A fitted model's guesses for materials that may not exist (not simulated directly)

According to ML-DFT (r2SCAN), the S_Cu + Cu_S antisite pair in monoclinic C5H4CuNS (C2/c, No. 15) (charge: 0) has an energy to exchange two nearby atoms of 2.64 eV.